Machine-learning estimates for materials that may not exist (not first-principles results)

| formula | symmetry | method | remark | result |
|---|---|---|---|---|
| monolayer phosphorene on Ta2Se | - | ML-r2SCAN+rVV10 with HSE06 band edges | this method failed a lab check | n-type SBH 0.31 eV |
| LaSrHfN₃ | Cm | ML-r2SCAN meta-GGA | - | me* 0.50 m₀ |